Formula	Space group	Method	Density ρ [g/cm^3]
Rh6La2Sb	C2/m, no. 12	ML-r2SCAN meta-GGA	10
LuAg3Br6	C2, no. 5	ML-r2SCAN meta-GGA	5.7
KSiThBr6	P-31c, no. 163	ML-r²SCAN+rVV10	4.0
CuFeSrAs2	P3m1, no. 156	ML-r2SCAN meta-GGA	5.7
Sc3V4Zr	I4/mmm, no. 139	ML-r2SCAN meta-GGA	4.7
VCuK2Se4	Fddd, no. 70	ML-r2SCAN meta-GGA	3.8
In3AgAs2Se2	P-4m2, no. 115	ML-HSE06 hybrid DFT	5.5
NaTiSn3	Pnma	ML-HSE06+D3	6.2